Learned estimates of DFT results for materials that may not exist (not simulated directly):

Crystal & Method & Remark & Equilibrium contact angle [degrees] \\
\hline
Cu(111) on BiOCl(001) (matlockite structure) & ML-r2SCAN+rVV10 & this method failed a lab check & 140 \\
interface between Rh(111) and O-terminated PtCoO2(01−11) (delafossite structure) & ML-r2SCAN+rVV10 & this method failed a lab check & 90 \\
interface between Cd(0001) and TiB(101) (FeB structure) & ML-r2SCAN+rVV10 & this method failed a lab check & 0 \\
interface between Pt(001) and Mg-terminated KMgF3(001) (cubic perovskite structure) & ML-r2SCAN+rVV10 & this method failed a lab check & 140 \\
Sb(0001) on Al-ended V2AlC(0001) (211 MAX structure) & ML-r2SCAN+rVV10 & this method failed a lab check & 0 \\
interface between CoAl(110) and PdSi(111) (MnP structure) & ML-r2SCAN+rVV10 & this method failed a lab check & 83 \\
interface between Ga(010) and La2SiO5(−101) (X1 oxyorthosilicate structure) & ML-r2SCAN+rVV10 & this method failed a lab check & 112 \\
Pd(111) on TaN-ended TaN(11−21) (ε-TaN structure) & ML-r2SCAN+rVV10 & this method failed a lab check & 20 \\
interface between Re(0001) and Ta2O5(100) (B-type pentoxide structure) & ML-r2SCAN+rVV10 & this method failed a lab check & 125 \\
interface between Al(111) and Zr-terminated Zr2SnC(0001) (211 MAX structure) & ML-r2SCAN+rVV10 & this method failed a lab check & 1 \\
interface between Y(0001) and Ta-terminated TaN(10−11) (tungsten carbide structure) & ML-r2SCAN+rVV10 & this method failed a lab check & 0 \\
interface between Tl(0001) and Ta2O5(110) (B-type pentoxide structure) & ML-r2SCAN+rVV10 & this method failed a lab check & 71 \\
interface between Mo(110) and Al-terminated Ti2AlC(0001) (211 MAX structure) & ML-r2SCAN+rVV10 & this method failed a lab check & 74 \\
interface between Na(110) and CaSnO3(001) (orthorhombic perovskite structure) & ML-r2SCAN+rVV10 & this method failed a lab check & 0 \\
interface between Re(0001) and La2O3(0001) (A-type sesquioxide structure) & ML-r2SCAN+rVV10 & this method failed a lab check & 125 \\
interface between Sb(0001) and PbO(001) (litharge structure) & ML-r2SCAN+rVV10 & this method failed a lab check & 93 \\
interface between CuPd(110) and Si3N4(10−10) (β-silicon nitride structure) & ML-r2SCAN+rVV10 & this method failed a lab check & 80 \\
interface between Cu(001) and Ti2N(111) (anti-rutile structure) & ML-r2SCAN+rVV10 & this method failed a lab check & 65 \\
interface between Rh(001) and KCl(110) (rock salt structure) & ML-r2SCAN+rVV10 & this method failed a lab check & 142 \\
interface between Ir(111) and B-terminated NbB2(0001) (aluminium diboride structure) & ML-r2SCAN+rVV10 & this method failed a lab check & 60 \\
interface between Nb(110) and Al-terminated Ta2AlC(0001) (211 MAX structure) & ML-r2SCAN+rVV10 & this method failed a lab check & 52 \\
interface between Sn(100) and PtCoO2(01−12) (delafossite structure) & ML-r2SCAN+rVV10 & this method failed a lab check & 0 \\
interface between TiN(001) and Sc-terminated ScB2(0001) (aluminium diboride structure) & ML-r2SCAN+rVV10 & this method failed a lab check & 76 \\
Cr(110) on NbB(111) (CrB structure) & ML-r2SCAN+rVV10 & this method failed a lab check & 68 \\